Estimates, from a fitted model

Columns: ML-estimated mean atomic volume [Å³]; ML-estimated Debye temperature θ_D [kelvin]; ML-estimated indentation hardness [GPa]
Li2Cd3H4S2.25Se0.75O16, 11.2 340 2.41
Dy4TiGa12, 18.8 313 3.83
YTiNbBi2O9 (Pbam), 13.0 378 5.4
Na2Zr(HO)6, 9.8 439 1.63
NdNiIn (Pnma), 21 228 3.76
EuScCuIr3, 17.2 226 5.8
Al3Si2H24I3O13, 12.5 269 1.56
Dy4Ga2O9, 13.9 419 8.8
La3Rh5 (Pbam), 19.8 202 3.58
LuAuBr6 (P-1), 32 114 0.83
BHC3O2F, 11.3 313 3.39
TbFeNi, 16.6 263 4.99
TlMg(MoO4)2, 16.2 275 4.06
Ba2SrY2O6, 17.4 362 6.0
Sr4Si6Pb6Cl2O21, 15.7 309 4.07
Ag3(K4Se3)2, 35 161 0.54